Machine-learning estimates for real and hypothetical materials (not first-principles results)

Within ML-DFT-r2SCAN, Pd$_5$Sn$_7$ [I4mm, tetragonal] is found to have an absorptive part of the interband relative permittivity at 1.25 eV of 40.2.
CaTaS3 [Pnma] was studied in ML-DFT-r2SCAN, where its absorptive part of the interband relative permittivity at 1.25 eV equals 2.65.
Within ML-DFT-r2SCAN, ordered Ta$_{0.75}$Nb$_{0.25}$C [Cmmm, orthorhombic] is found to have an absorptive part of the interband relative permittivity at 1.25 eV of 10.2.
Within ML-DFT-r2SCAN, PdMgAg$_2$ [P4/mmm, tetragonal] is found to have an absorptive part of the interband relative permittivity at 1.25 eV of 16.5.
Within ML-DFT-r2SCAN, Sc$_3$VCu$_3$Al$_2$ [P$\bar{6}$2m, hexagonal] is found to have an absorptive part of the interband relative permittivity at 1.25 eV of 29.9.
Within ML-DFT-r2SCAN, Sc$_3$LiRh$_2$In$_3$ [P$\bar{6}$2m, hexagonal] is found to have an absorptive part of the interband relative permittivity at 1.25 eV of 26.1.
TcRuCo [C2/m, monoclinic] was studied in ML-DFT-r2SCAN, where its absorptive part of the interband relative permittivity at 1.25 eV equals 63.
Within ML-DFT-r2SCAN, NbZnGe [Pnma, orthorhombic] is found to have an absorptive part of the interband relative permittivity at 1.25 eV of 22.2.
Within ML-DFT-r2SCAN, Ta9ZnCo2Ru4W2 [P-62m] is found to have an absorptive part of the interband relative permittivity at 1.25 eV of 37.3.
SnSb4Pb7I4 [R-3m] was studied in ML-r2SCAN+rVV10, where its absorptive part of the interband relative permittivity at 1.25 eV equals 10.4.
Pd$_8$Ga$_2$Be [C2/m, monoclinic] was studied in ML-DFT-r2SCAN, where its absorptive part of the interband relative permittivity at 1.25 eV equals 26.4.
Within ML-DFT-r2SCAN, Dy$_2$Cs$_3$Si$_5$ [Ibam, orthorhombic] is found to have an absorptive part of the interband relative permittivity at 1.25 eV of 9.1.